amorphous Si81Cr19 oxide by ML-r2SCAN+rVV10 (remark: a learned potential made the glass) → ρ 2.57 g cm⁻³
melt-quenched amorphous B0.38La0.37Te0.14W0.11O1.735 by ML-r2SCAN+rVV10 (remark: a learned potential made the glass) → ρ 5.23 g cm⁻³
amorphous Si54Cu24Al22 oxynitride with 41% N by ML-r2SCAN+rVV10 (remark: a learned potential made the glass) → ρ 3.28 g cm⁻³
a-B11C9Fe63Zr17 by ML-r²SCAN (remark: a learned potential made the glass) → ρ 7.12 g cm⁻³
amorphous Pb47Te20Bi19Ba14 oxide by ML-r2SCAN+rVV10 (remark: a learned potential made the glass) → ρ 7.26 g cm⁻³
melt-quenched amorphous SiCaBaOxNy (Si:Ca:Ba = 64:22:14, O:N = 42:58) by ML-r2SCAN+rVV10 (remark: a learned potential made the glass) → ρ 3.39 g cm⁻³
a-Ba38Nb14W48 by ML-r²SCAN (remark: a learned potential made the glass) → ρ 7.97 g cm⁻³
amorphous Hf62Al22Zr16 oxide by ML-r2SCAN+rVV10 (remark: a learned potential made the glass) → ρ 7.78 g cm⁻³
melt-quenched amorphous SiMgOxNy (Si:Mg = 88:12, O:N = 38:62) by ML-r2SCAN+rVV10 (remark: a learned potential made the glass) → ρ 2.86 g cm⁻³
melt-quenched amorphous P0.45Al0.38B0.17O1.95 by ML-r2SCAN+rVV10 (remark: a learned potential made the glass) → ρ 2.43 g cm⁻³
melt-quenched amorphous Zn0.48Ga0.23Sn0.22In0.07O1.37 by ML-r2SCAN+rVV10 (remark: a learned potential made the glass) → ρ 5.92 g cm⁻³
melt-quenched amorphous HfMgSrOxNy (Hf:Mg:Sr = 54:38:8, O:N = 88:12) by ML-r2SCAN+rVV10 (remark: a learned potential made the glass) → ρ 7.21 g cm⁻³